Estimates for ideal, clean interfaces

[ML-predicted r2SCAN+rVV10] tetragonal CuAl₂ (211)/CaCu5-type YCo₅ (112̄1): interfacial work of separation = 3.81 J/m²
[ML-predicted r2SCAN+rVV10] rhombohedral Zr₃O (101̄1)/orthorhombic Sr₃P₄ (110) (remark: this method failed a lab check: work of separation): interfacial work of separation = 2.76 J/m²
[ML-predicted r2SCAN+rVV10] face-centered cubic Al (111)/tetragonal MoO₂ (100): interfacial work of separation = 2.53 J/m²
[ML-predicted r2SCAN+rVV10] Sb (0001)–ZrO₂ (1̄11) (baddeleyite structure) interface (remark: this method failed a lab check: a work of adhesion's change between two substrates): interfacial work of separation = 0.41 J/m²
[ML-predicted r2SCAN+rVV10] Re (0001)–ZnF₂ (100) (rutile type) interface (remark: this method has passed no lab check, and failed one on pairs that react): interfacial work of separation = 0.78 J/m²
[ML-predicted r2SCAN+rVV10] P6422 TaSi2(10-11) on Fm-3m PbTe(111) (remark: this method failed a lab check: work of separation): interfacial work of separation = 0.94 J/m²
[ML-predicted r2SCAN+rVV10] tetragonal Ni₂B (211)/tetragonal WB (001): interfacial work of separation = 4.52 J/m²
[ML-predicted r2SCAN+rVV10] C2/m Ni3Sn4(20-1) on P-3m1 Co2AlSi2(0001): interfacial work of separation = 2.55 J/m²
[ML-predicted r2SCAN+rVV10] P63/mmc Mo2GaC(10-12) on P41212 TeO2(101) (remark: this method failed a lab check: work of separation): interfacial work of separation = 1.49 J/m²
[ML-predicted r2SCAN+rVV10] TaN (101̄0) (P6̄m2)/cubic CsPbBr₃ (110) (remark: this method failed a lab check: work of separation): interfacial work of separation = 0.4 J/m²
[ML-predicted r2SCAN+rVV10] cubic Rb₂O (110)/cubic CdTe (110): interfacial work of separation = 0.93 J/m²
[ML-predicted r2SCAN+rVV10] orthorhombic MoGe₂ (001)/tetragonal TaAs (101): interfacial work of separation = 3.65 J/m²
[ML-predicted r2SCAN+rVV10] TiAl3-type NbGa₃ (001)/cubic GaAs (100) (remark: this method failed a lab check: work of separation): interfacial work of separation = 1.74 J/m²
[ML-predicted r2SCAN+rVV10] hexagonal C (0001)/orthorhombic Ag₂SO₄ (001) (remark: this method failed a lab check: work of separation): interfacial work of separation = 0.37 J/m²
[ML-predicted r2SCAN+rVV10] P6/mmm CoSn(20-21) on Pm-3m LaB6(111): interfacial work of separation = 1.7 J/m²
[ML-predicted r2SCAN+rVV10] trigonal SrGeTeO₆ (112̄0)/trigonal La₂O₃ (0001): interfacial work of separation = 1.57 J/m²